Surrogate-model predictions for real and hypothetical materials (not first-principles results)

Calculations on La6AuZn2 (Fmmm, #69) with ML-DFT-r2SCAN yield a reflectivity at the bottom of the spectral dip of 62 %.

Calculations on Na2LiZnCdCuTe4 (P-1, #2) with ML-DFT-r2SCAN yield a CB1–CB2 separation of 0.5 eV.

With ML-DFT-r2SCAN, we obtain for Ca2AlGeAs (P21/m, #11) (at T = 300 K) a mode-heat-capacity-weighted average anharmonic linewidth as a percentage of frequency of 2.2.

With ML-r2SCAN+rVV10 and r2SCAN, we obtain for GaAl2As3 (Cc) a m_pol (holes) of 0.5 m_0.

Calculations on NiCoSi2O6 (C2/c, #15) with ML-DFT-HSE06 yield a linear birefringence of 0.03.

With ML-r2SCAN+rVV10 shifted to the HSE06 gap, we obtain for Nb3SCl7 (P-3m1) a refractive index in the long-wavelength limit of 2.5.

With ML-r2SCAN+rVV10, we obtain for ScAs3S6 (P21/m, #11) a predicted minimum direct energy gap of 0.9 eV.

Calculations on CaIr2O6 (P-31m) with ML-DFT-r2SCAN yield a Poisson ratio (ν) of 0.31.

Calculations on Ta3IrGa5 (P-62m, #189) with ML-DFT-r2SCAN yield a worst-axis ρ0λ of 28 ×10⁻¹⁶ Ω m².

With ML-DFT-r2SCAN, we obtain for YZr2IrCu2Al3 (Fmm2, #42) an abs. cross section per particle volume (small sphere in water, 700–1350 nm) of 5.4 μm²/μm³.

Calculations on TiRhSi (Pnma, #62) with ML-DFT-r2SCAN (remark: probably metallic, and in good metals electrons carry most of the heat) yield a κph,min of 1.4 W/m·K.

With ML-DFT-r2SCAN, we obtain for ScTiPt6 (P4/mmm) a reflectivity at the bottom of the spectral dip of 57 %.